According to ML-r2SCAN+rVV10, In₂AgAsS₂ (Cc, #9) has an E_f of -0.5 eV atom⁻¹.

At the ML-r2SCAN level, ordered TiMg₄.₅Zn₀.₅ (P4/mmm, #123) shows an E_f of 0.0 eV atom⁻¹.

According to ML-r2SCAN+rVV10, Th₂SrNa₂N₄ (R3̄m, #166) has an E_f of -1.2 eV atom⁻¹.

At the ML-r2SCAN level, Ba2Au4Ag3Bi (I4/mmm) shows an E_f of -0.4 eV atom⁻¹.

At the ML-r2SCAN level, SrTa₂O₄Se₂ (C2/c, #15) shows an E_f of -2.6 eV atom⁻¹.

According to ML-r2SCAN, CaLa2Ga (P4/mmm) has an E_f of -0.3 eV atom⁻¹.

At the ML-r2SCAN level, Mn₂InRu₂ (Immm, #71) shows an E_f of -0.1 eV atom⁻¹.

According to ML-r2SCAN, BaZn5Pt7 (Im-3m) has an E_f of -0.6 eV atom⁻¹.